Machine-learning estimates for real and hypothetical materials:

compound, method, remark, E_form [eV atom⁻¹]
amorphous S81Ti19 oxynitride with 68% N, ML-r²SCAN+rVV10, a learned potential made the glass, -0.9
amorphous Ba70Hf30 oxide, ML-r²SCAN+rVV10, a learned potential made the glass, -3.3
glassy NbTiWSiOx (Nb:Ti:W:Si = 62:17:13:8), ML-r²SCAN+rVV10, a learned potential made the glass, -2.8
glassy SiGeLaOx (Si:Ge:La = 55:38:7), ML-r²SCAN+rVV10, a learned potential made the glass, -2.5